Values estimated by a neural network for possibly hypothetical materials

Within ML-r2SCAN meta-GGA, La2PdAuZn4 [Amm2] is found to have a plasma energy ħω_p of 3.65 eV.
Within ML-HSE06 hybrid DFT, Sn26TeH26N6O10 [R3m] is found to have a predicted band-gap energy of 2.02 eV.
Within ML-r2SCAN meta-GGA, an isolated Ag solute atom in omega-hafnium metal is found to have an impurity solution energy relative to its pure element of 0.46 eV.
Y3TlVGeO10 [P1] was studied in ML-r2SCAN, quasi-harmonic to first order, where its average linear CTE at 300 K (r2SCAN) equals 7.9 10⁻⁶/K.
Within ML-r2SCAN+rVV10, AgCd2ScSe2S2 [Pm] is found to have a shear modulus G of 12.2 GPa.
Within ML-r2SCAN+rVV10 with HSE06 band edges, ML PtS2 on an Al(111) electrode (remark: this method failed a lab check) is found to have a Schottky barrier height for electrons of 0.97 eV.
Within ML-r2SCAN meta-GGA, amorphous 68.5HfO2-22.8TiO2-8.7Y2O3 (mol%) (remark: a learned potential made the glass) is found to have a static dielectric constant of 20.9.
the Au2Ga/O-terminated diamond(001) contact was studied in ML-r2SCAN with HSE06 band edges (remark: this method failed a lab check), where its Schottky barrier height for electrons equals 3.19 eV.
an amorphous SiO2/HfO2 gate stack with 50% V–50% W oxide dipole layer was studied in ML-r2SCAN meta-GGA (remark: a learned potential made the glass; this method failed a lab check; the HfO2 is largely crystalline), where its shift in threshold voltage equals -0.216 V.
amorphous 56.2Ta2O5-21.9BaO-21.9TiO2 (mol%) was studied in ML-r2SCAN meta-GGA (remark: a learned potential made the glass), where its static dielectric constant equals 19.3.
ML GaSe on a TiN(110) electrode was studied in ML-r2SCAN+rVV10 with HSE06 band edges (remark: this method failed a lab check), where its Schottky barrier height for electrons equals 0.90 eV.
BaMg5O6 [C2/m] was studied in ML-r2SCAN meta-GGA, where its electronic dielectric constant equals 3.46.